Estimated by a model fitted to DFT

tetragonal CZTS(001) on an orthorhombic La$_3$TaO$_7$(100) substrate
functional: estimated r2SCAN+rVV10
work of separation: 1.81 J/m²

thallium(0001)/rhodium silicide (110)
functional: estimated r2SCAN+rVV10
remark: this method has passed no lab check, and failed one on pairs that react
work of separation: 1.39 J/m²